Crystal; Symmetry; Theory; Pugh's ratio B/G
Zr3NbCu8; P3m1; ML-r2SCAN; 2.36
nickel tin antimonide (Ni5SnSb); P4/mmm; ML-r2SCAN; 3.06